{"compound": "Ta3Cu12WO18", "space_group": "Pnma", "method": "ML-r2SCAN", "remark": "without LO-TO splitting", "maximum zone-center phonon frequency (no LO-TO splitting) [1/cm]": 866}
{"compound": "MnCuSb", "space_group": "P4/nmm", "method": "ML-r2SCAN", "remark": "without LO-TO splitting", "maximum zone-center phonon frequency (no LO-TO splitting) [1/cm]": 203}